Machine-learning estimates, not calculations

the PbF2(111)/Sc(0001) interface was studied in estimated r²SCAN+rVV10 (remark: this method failed a lab check: a work of adhesion's change between two substrates), where its reversible work per unit area to separate the interface into two free surfaces equals 3.2 J m-2.
Ca(111) on SiO2(111) (α-cristobalite structure) was studied in estimated r²SCAN+rVV10 (remark: this method failed a lab check: a work of adhesion's change between two substrates), where its reversible work per unit area to separate the interface into two free surfaces equals 1.8 J m-2.
Within estimated r²SCAN+rVV10, cubic TiW(100) [bcc (100)] on cubic NdMg2(111) is found to have a work per unit area to separate the interface into two free surfaces of 2.6 J m-2.
P63/mmc NbSe2(0001) on Pa-3 CuS2(100) was studied in estimated r²SCAN+rVV10, where its work per unit area to separate the interface into two free surfaces equals 0.3 J m-2.
trigonal Mg3Sb2(10-11) on trigonal CaMg2Sb2(10-11) was studied in estimated r²SCAN+rVV10, where its work per unit area to separate the interface into two free surfaces equals 1.1 J m-2.
cubic ScAl3(100) on tetragonal In(101) was studied in estimated r²SCAN+rVV10, where its work per unit area to separate the interface into two free surfaces equals 1.5 J m-2.
Within estimated r²SCAN+rVV10, rhombohedral Sb2Te3(0001) on orthorhombic MgB4(100) is found to have a work per unit area to separate the interface into two free surfaces of 0.5 J m-2.
I41/amd Mo2N(001) on Fm-3m CaSe(100) was studied in estimated r²SCAN+rVV10 (remark: this method failed a lab check: work of separation), where its work per unit area to separate the interface into two free surfaces equals 1.2 J m-2.